These calculated values have been blurred a little, so none is exact

| formula | symmetry | system | method | remark | result |
|---|---|---|---|---|---|
| Hf1 O4 Zr1 | Pc, No. 7 | complex of yttrium substituting for hafnium and yttrium substituting for hafnium, an ordered alloy | approximate HSE06 hybrid DFT | the host may rearrange around Y_Hf–Y_Hf(+2); the host may rearrange around Y_Hf(+1) | binding energy (positive if they attract) (Fermi level at the host's own trapped hole's level) 0.23 eV |
| Ga1 N1 | - | complex of beryllium substituting for gallium and beryllium substituting for gallium | approximate HSE06 hybrid DFT | - | binding energy (positive if they attract) (Be_Ga(-1) + Be_Ga(-1) → Be_Ga–Be_Ga(-2)) -0.78 eV |
| baddeleyite-type HfO2 | - | complex of nitrogen substituting for oxygen and nitrogen substituting for oxygen | approximate HSE06 hybrid DFT | - | binding energy (positive if they attract) (Fermi level at the conduction band's bottom) -0.59 eV |
| 4H-SiC | P63mc, No. 186 | complex of a missing silicon atom and vanadium substituting for silicon | approximate HSE06 hybrid DFT | vanadium_Si–v_Si(-4) may not be converged; vanadium_Si–v_Si can rearrange into a lower defect; v_Si can rearrange into a lower defect | binding energy (positive if they attract) (vanadium_Si(-1) + v_Si(-3) → vanadium_Si–v_Si(-4)) 0 eV |
| Si | - | complex of an interstitial nickel atom and a sulfur substitutional | approximate HSE06 hybrid DFT | - | binding energy (positive if they attract) (S_Si(+2) + Ni_i(0) → S_Si–Ni_i(+2)) 0.2 eV |
| beta-Ga2O3 | - | complex of zinc substituting for gallium and iron substituting for gallium | approximate HSE06 hybrid DFT | - | binding energy (positive if they attract) (Fe_Ga(0) + Zn_Ga(+1) → Fe_Ga–Zn_Ga(+1)) 0.87 eV |
| InGaZnO4 | P2/m | Sn on Ga's site next to a vacancy of O, an ordered alloy | approximate HSE06 hybrid DFT | - | binding energy (positive if they attract) (Sn_Ga(+1) + v_O(+2) → Sn_Ga–v_O(+3)) -1.31 eV |
| α-Al2O3 | R-3c, No. 167 | complex of an interstitial hydrogen atom and chlorine substituting for oxygen | approximate HSE06 hybrid DFT | - | binding energy (positive if they attract) (Cl_O(+1) + H_i(+1) → Cl_O–H_i(+2)) 0.61 eV |
| In1 P1 | - | complex of selenium substituting for phosphorus and a phosphorus-on-indium antisite | approximate HSE06 hybrid DFT | - | binding energy (positive if they attract) (Fermi level at the conduction band's bottom) 0.5 eV |
| alpha-quartz SiO2 | P3221, No. 154 | complex of a missing oxygen atom and boron substituting for silicon | approximate HSE06 hybrid DFT | - | binding energy (positive if they attract) (B_Si(-1) + v_O(0) → B_Si–v_O(-1)) -0.5 eV |
| Al1 N1 | - | complex of germanium substituting for aluminum and beryllium substituting for aluminum | approximate HSE06 hybrid DFT | - | binding energy (positive if they attract) (Be_Al(-1) + Ge_Al(+1) → Be_Al–Ge_Al(0)) 0.26 eV |
| Cd1 Te1 | - | complex of a missing tellurium atom and arsenic substituting for tellurium | approximate HSE06 hybrid DFT | the host may rearrange around As_Te–v_Te(-1) | binding energy (positive if they attract) (Fermi level at the conduction band's bottom) 0.32 eV |